Surrogate-model predictions

Fd-3m Bi2Ru2O7(111) on P-3m1 PtTe2(0001) by ML-r²SCAN+rVV10 -> work of separation 0.59 J/m²
I4/mcm CoSn2(110) on Pm-3m ThTe(100) by ML-r²SCAN+rVV10 -> work of separation 3.36 J/m²
P-3m1 CaCd2Sb2(01-11) on F-43m BeS(110) by ML-r²SCAN+rVV10 -> work of separation 0.25 J/m²
Cu2O(110) [Pn-3m]/ScTaO4(110) [P2/c] interface by ML-r²SCAN+rVV10 -> work of separation 1.24 J/m²
CoGe(001) [C2/m]/CuAu3(100) [Pm-3m] interface by ML-r²SCAN+rVV10 -> work of separation 2.92 J/m²
ScS(100) [Fm-3m]/Li3TaO4(001) [C2/c] interface by ML-r²SCAN+rVV10 (remark: this method failed a lab check: work of separation) -> work of separation 0.87 J/m²
In6WO12(0001) [R-3]/SrMg2Sb2(0001) [P-3m1] interface by ML-r²SCAN+rVV10 -> work of separation 0.98 J/m²
PtSn2(111) [Fm-3m]/Ga2Se3(010) [Cc] interface by ML-r²SCAN+rVV10 (remark: this method failed a lab check: work of separation) -> work of separation 0.64 J/m²
Mo3B2(100) [P4/mbm]/SrGa4(101) [I4/mmm] interface by ML-r²SCAN+rVV10 -> work of separation 3.28 J/m²
MnTe(10-10) [P63/mmc]/KErS2(10-14) [R-3m] interface by ML-r²SCAN+rVV10 -> work of separation 0.29 J/m²
LaRh(010) [Cmcm]/Cu(111) [Fm-3m] interface by ML-r²SCAN+rVV10 -> work of separation 2.27 J/m²
I4/m Ti4O5(001) on P3221 SiO2(10-11) by ML-r²SCAN+rVV10 (remark: this method failed a lab check: work of separation) -> work of separation 2.54 J/m²
Fm-3m Ni(111) on Fm-3m YSb(100) by ML-r²SCAN+rVV10 -> work of separation 2.42 J/m²
P4/nmm LaCuOSe(100) on I4/mmm Dy2O2Te(103) by ML-r²SCAN+rVV10 -> work of separation 0.96 J/m²
K2O(111) [Fm-3m]/Na2O(110) [Fm-3m] interface by ML-r²SCAN+rVV10 -> work of separation 0.54 J/m²
PaAs2(001) [P4/nmm]/InGaAs2(112) [P-4m2] [zincblende (110)] interface by ML-r²SCAN+rVV10 (remark: this method failed a lab check: work of separation) -> work of separation 0.73 J/m²